Surrogate-model predictions

Formula  Symmetry  Case  Method  Remark  Result
α-Al2O3  R-3c  Li on Al's site next to Y on Al's site  ML-predicted HSE  -  binding energy (positive if they attract) (Li_Al(0) + Y_Al(0) → Li_Al–Y_Al(0)) 0.74 eV
quartz (O2Si)  P3_221  Te at the O position complexed with Mg at the Si position (Te_O–Mg_Si)  ML-estimated HSE  -  binding energy (positive if they attract) (Mg_Si(+1) + Te_O(+2) → Mg_Si–Te_O(+3)) 6.85 eV
monoclinic ordered Hf0.5Zr0.5O2  Pc  As at the Zr position complexed with Ag at the Hf position (As_Zr–Ag_Hf), chemically ordered alloy  ML-predicted HSE  shallow levels aren't counted  transition level below conduction band (-2/-4) 1.71 eV
cubic MgO (magnesium oxide)  Fm-3m  Te at the O position complexed with Sc at the Mg position (Te_O–Sc_Mg)  estimated HSE  -  binding energy (positive if they attract) (Fermi level at the conduction band's bottom) 0.62 eV
cubic O3Y2  Ia-3  Cl at the O position complexed with Al at the Y position (Cl_O–Al_Y)  surrogate HSE  -  binding energy (positive if they attract) (Al_Y(0) + Cl_O(0) → Al_Y–Cl_O(0)) 1.28 eV
β-Ga2O3  C2/m  Vac_O-mediated As_O diffusion, q=-1  ML-predicted HSE  -  migration barrier 3.83 eV
diamond cubic Si  Fd-3m  F on a lattice site complexed with Au on a lattice site (F_Si–Au_Si)  ML-predicted HSE  -  binding energy (positive if they attract) (Au_Si(-1) + F_Si(+1) → Au_Si–F_Si(0)) 2.33 eV
tetragonal O4SiZr  I4_1/amd  Lu at the Si position complexed with Li at the Zr position (Lu_Si–Li_Zr)  estimated HSE  -  binding energy (positive if they attract) (Li_Zr(-3) + Lu_Si(-1) → Li_Zr–Lu_Si(-4)) -0.63 eV
LaAlO3  R-3c  Ga migration by the interstitial mechanism, rhombohedral, charge +1  ML-estimated r²SCAN  -  migration barrier 1.19 eV
cubic C  Fd-3m  I on a lattice site complexed with Be on a lattice site (I_C–Be_C)  surrogate HSE  shallow levels aren't counted  transition level above valence band (+1/0) 2.8 eV
m-O2Zr  -  Li interstitial defect complexed with W at the Zr position (Li_i–W_Zr)  ML-predicted HSE  shallow levels aren't counted  transition level above valence band (+1/0) 4.5 eV
monoclinic HfO2  -  N at the O position complexed with K at the Hf position (N_O–K_Hf)  ML-predicted HSE  shallow levels aren't counted  transition level above valence band (-2/-4) 3.1 eV
hexagonal La2O3  P-3m1  Al on La's site next to Ga on La's site  estimated HSE  -  binding energy (positive if they attract) (Fermi level at mid-gap) 0.26 eV
β-N4Si3  -  Si vacancy defect complexed with Sr at the Si position (Vac_Si–Sr_Si)  ML-HSE  -  binding energy (positive if they attract) (Sr_Si(-1) + v_Si(-1) → Sr_Si–v_Si(-2)) 2.66 eV
wurtzite BeO  -  Re at the Be position complexed with Cu at the Be position (Re_Be–Cu_Be)  estimated HSE  shallow levels aren't counted  transition level below conduction band (-3/-4) 0.25 eV
zincblende SeZn  F-43m  Ca at the Zn position complexed with Be at the Zn position (Ca_Zn–Be_Zn)  surrogate HSE  -  binding energy (positive if they attract) (Fermi level at mid-gap) 0.17 eV
diamond-cubic Ge  Fd-3m  Li interstitial defect complexed with a Co interstitial defect (Li_i–Co_i)  ML-predicted HSE  shallow levels aren't counted  transition level above valence band (+2/0) 0.65 eV
GaN  P63mc  Bi migration by the interstitial mechanism, wurtzite, charge +3  surrogate HSE  -  migration barrier 1.6 eV
zincblende Si0.5Ge0.5  -  C interstitial defect complexed with vanadium at the Ge position, chemically ordered alloy  estimated HSE  shallow levels aren't counted  transition level above valence band (+1/-1) 0.42 eV
SiC  P63mc  Mn migration by the vacancy mechanism, 4H, on C's site, paired with a vacancy of C, charge -3  surrogate r²SCAN  -  migration barrier 4.19 eV
ZB AsGa  -  Ga vacancy defect complexed with W at the Ga position (Vac_Ga–W_Ga)  ML-HSE  -  binding energy (positive if they attract) (W_Ga(+1) + v_Ga(-3) → W_Ga–v_Ga(-2)) 1.08 eV
cassiterite (O2Sn)  -  Mo at the Sn position complexed with B at the Sn position (Mo_Sn–B_Sn)  surrogate HSE  shallow levels aren't counted  transition level below conduction band (+1/0) 0.3 eV
α-quartz GeO2  P3_121  Ti at the Ge position complexed with Mn at the Ge position (Ti_Ge–Mn_Ge)  surrogate HSE  -  binding energy (positive if they attract) (Mn_Ge(0) + Ti_Ge(0) → Mn_Ge–Ti_Ge(0)) 0.16 eV
zinc-blende InP  F-43m  As on In's site next to Ba on In's site  surrogate HSE  -  binding energy (positive if they attract) (As_In(+1) + Ba_In(-1) → As_In–Ba_In(0)) 0.73 eV